# Properties predicted by machine learning for materials that may not exist

Calculations on As on Se's site in KBSe3 (P21/c) with ML-HSE06 hybrid DFT (remark: further charges may be stable) yield a (−1/0) acceptor level above the valence band of 0.88 eV.
Calculations on amorphous Nb69Si16Mo12Zr3 oxide with ML-r2SCAN+rVV10 (remark: a learned potential made the glass) yield a formation energy E_f of -2.81 eV/atom.
With ML-HSE06 hybrid DFT, we obtain for Ba₆AsO₂Cl₃ (C2/m) a predicted VBM–CBM gap of 0.00 eV.
With ML-r2SCAN meta-GGA, we obtain for a single Mn ↔ Ge site swap in orthorhombic MnGeN₂ (charge: 0) a defect formation energy E_form of a closely spaced antisite pair of 2.24 eV.
Calculations on KH₃S₂ (P-1) with ML-r2SCAN+rVV10 yield a hole effective mass mh* of 4.6 m_0.
Calculations on hexagonal Co(10-11) on tetragonal ZnCN₂(110), lattice match 2 with ML-r2SCAN+rVV10 with HSE06 band edges (remark: this method failed a lab check) yield an n-type SBH of 2.66 eV.
With ML-r2SCAN+rVV10, we obtain for Nb₂Te₃Br (P-6m2) a Drude plasma frequency of 1.35 eV.
Calculations on Li3UGe2Se6 (C2/m) with ML-HSE06 hybrid DFT yield a predicted VBM–CBM gap of 1.40 eV.
Calculations on the Cd(0001)–1L-arsenene interface with ML-r2SCAN+rVV10 yield an unrelaxed work of separation W_sep of 0.44 J/m^2.
Calculations on C11H12Cl4O8Zn2 (P-1) with ML-r2SCAN+rVV10 yield a hole effective mass mh* of 9.2 m_0.
Calculations on non-crystalline (ZnO)₀.₉₂₅(In₂O₃)₀.₀₇₅ with ML-r2SCAN+rVV10 (remark: a learned potential made the glass) yield an elastic modulus (E) of 92 GPa.
With ML-r2SCAN meta-GGA, we obtain for a neutral K vacancy defect in MgKAsO₄ (P6₃) (K-rich) a formation enthalpy of 5.81 eV.